Estimates, from a fitted model

For each compound: ML-estimated C11 [GPa]; ML-estimated thermal conductivity [W/(cm K)]; ML-estimated Debye temperature [K]; ML-estimated highest phonon frequency [cm⁻¹]
V3Ge0.42Si0.58: 270 0.14 482 344
LaYbEuSe4: 103 0.010 212 202
Fe0.9Ni0.1: 197 0.54 421 315
CuSi3: 174 0.11 502 462
KBi3F10: 89 0.008 246 467
Sr4Dy2Pd6O19: 254 0.027 418 644
EuGa3: 107 0.11 254 208
cobaltic oxide (Co2O3): 387 0.17 619 675
Ba2ErAl: 31.1 0.034 136 190
Rh0.92Ir0.08: 434 1.2 472 238
ordered Cs0.5Rb0.5Cl [Fm-3m]: 35.6 0.011 154 127
Mn0.6Sb0.4O2: 255 0.13 587 772
lanthanum monochloride (LaCl): 95 0.24 226 183
TmRb: 14.5 0.13 99.6 110
Fe2SeO6: 201 0.075 481 873
BaNaF3: 101 0.027 352 339